Predictions of a model fitted to DFT for known or invented materials (not calculations)

[ML-r2SCAN+rVV10 with HSE06 band edges] Pm-3m TiIr3(110) on F-43m BP(110) (remark: this method failed a lab check): barrier height ΦBn = 1.29 eV